Calculated results with some random noise added

Q: What does approximate HSE06 give for a complex of an empty Si lattice site and the S-on-C substitution at nearest-neighbour separation in 4H-SiC (remark: S_C–v_Si can rearrange into a lower defect; v_Si can rearrange into a lower defect)?
A: The complex binding energy, S_C(+1) + v_Si(-2) → S_C–v_Si(-1) is 5.55 eV.

Q: What does approximate HSE06 give for Ti on Hf's site next to a vacancy of Hf in monoclinic HfO2 (remark: the host may rearrange around Ti_Hf–v_Hf(0); Ti_Hf–v_Hf can rearrange into a lower defect; the host may rearrange around v_Hf(0))?
A: The binding energy in the neutral charge state is 0.03 eV.

Q: What does approximate HSE06 give for Ge on Ga's site next to Hf on Ga's site in β-Ga2O3 in C2/m (remark: at or just beyond a band edge in HSE06)?
A: The ε(+2/0) − E_V is 3.68 eV.

Q: What does approximate HSE06 give for an empty Ga lattice site and one Cd atom in place of a host Ga atom side by side in wurtzite GaN in P63mc (remark: Cd_Ga–v_Ga(+2) can rearrange into a lower defect; the host may rearrange around Cd_Ga–v_Ga(+2); Cd_Ga–v_Ga can rearrange into a lower defect)?
A: The binding energy of the +2 complex is 2.41 eV.